ML estimates for materials that may not exist:

1. GeO₂(100) [P4₂/mnm] covered by Ti₂AlC(0001) [P6₃/mmc]: ML-r2SCAN+rVV10 (remark: this method failed a lab check) interface separation energy 5.2 J m⁻²